# Predictions of a model fitted to DFT for possibly hypothetical materials

compound; symmetry; case; theory; remark; result
Si1−xGex (x = 0.78125)/Si0.21875Ge0.71875Sn0.0625 heterojunction on a (001) Si0.5Ge0.5 substrate; -; -; ML-HSE06 + spin-orbit coupling; this method failed a lab check; electron barrier from the first layer into the second -0.04 eV
Bi3Y deposited on amorphous silica; -; -; ML-DFT (r2SCAN); a learned potential made the glass; unrelaxed work of separation 0.27 J/m²
LaP3O9; Cmcm; (154) surface, from the bulk band edges; ML-DFT (r2SCAN); -; ionization potential 8.54 eV
rhombohedral ScIn(AlO3)2; #148; (10-14) face, from the bulk band edges; ML-DFT (r2SCAN); -; ionization potential 7.47 eV
SnAgNd; P6_3mc; Nd/Sn site exchange, charge: 0; ML-DFT (r2SCAN); -; energy to exchange two nearby atoms 3.72 eV
CaB4S7; Pmn21; Li on Ca's site, in the growth that favours it most; ML-r2SCAN with HSE06 band edges; further charges may be stable; formation energy with Fermi level in mid gap -0.11 eV
amorphous BexMg1−xO (x = 0.7)/4H-SiC; -; -; ML-r2SCAN with hybrid band edges; "a learned potential made the glass; this method failed a lab check"; electron barrier 1.32 eV
rhombohedral InSiTe; #166; (21-31) face, from the bulk band edges; ML-r2SCAN+rVV10; -; ionization potential 4.86 eV